Estimates, from a fitted model

# ML-estimated lattice constant c [nm]; ML-estimated formation enthalpy [eV/atom]; ML-estimated bulk modulus [GPa]
NiRb3H5 (P4/ncc, #130): 0.80 -0.28 13.5